Estimated by a model fitted to DFT

Calculations on β-W(100) on cubic CaS(100) with surrogate r2SCAN+rVV10 (remark: this method failed a lab check: work of separation) yield a W_sep of 1.4 J/m^2.
With surrogate r2SCAN+rVV10, we obtain for Imma BaAg2(121) on Fm-3m LaP(100) (remark: this method failed a lab check: work of separation) a W_sep of 1 J/m^2.
With surrogate r2SCAN+rVV10, we obtain for cubic Ta₃Al₂C(110) on rhombohedral BaGeF₆(011̄2) (remark: this method failed a lab check: work of separation) a W_sep of 1.3 J/m^2.
Calculations on Pm-3m Ni3Si(100) on P63/mmc Pt2B(0001) with surrogate r2SCAN+rVV10 yield a W_sep of 4.6 J/m^2.
With surrogate r2SCAN+rVV10, we obtain for hexagonal TaSi₂(101̄0) on trigonal PtSe₂(0001) a W_sep of 1.3 J/m^2.
With surrogate r2SCAN+rVV10, we obtain for tetragonal FePt(100) on double perovskite Ca₃WO₆(010) (remark: this method failed a lab check: work of separation) a W_sep of 1.7 J/m^2.
Calculations on P42/mnm SnO2(110) on Fm-3m K2PtCl6(110) with surrogate r2SCAN+rVV10 yield a W_sep of 0.4 J/m^2.
Calculations on cubic CaO(100) on rhombohedral GaF₃(101̄4) with surrogate r2SCAN+rVV10 yield a W_sep of 0.7 J/m^2.
Calculations on cubic CoSi(111) on perovskite Ti₃AlC(111) with surrogate r2SCAN+rVV10 yield a W_sep of 5.1 J/m^2.
With surrogate r2SCAN+rVV10, we obtain for cubic KTaO₃(110) on orthorhombic RuAs₂(001) a W_sep of 1.1 J/m^2.
With surrogate r2SCAN+rVV10, we obtain for cubic LaZn(111) on D03 LaMg₃(111) a W_sep of 2.2 J/m^2.
With surrogate r2SCAN+rVV10, we obtain for cubic BaSnO₃(100) on hexagonal WSe₂(0001) a W_sep of 0.5 J/m^2.